Estimated by a model fitted to DFT

polar orthorhombic HfO2, W in place of one Hf atom beside S in place of one O atom by ML-predicted HSE06 → charge-conserving binding energy for S_O(0) + W_Hf(-2) → S_O–W_Hf(-2) 1.2 eV
4H-SiC [P63mc], Ge_Si-Te_Si complex by estimated HSE06 (remark: shallow levels aren't counted) → depth of the +1/0 level below the CBM 0.81 eV
monoclinic ZrO2, Be in place of one Zr atom paired with a Cd_Zr substitution by ML-HSE06 → stabilization energy of the pair in Be_Zr(+1) + Cd_Zr(0) → Be_Zr–Cd_Zr(+1) 1.21 eV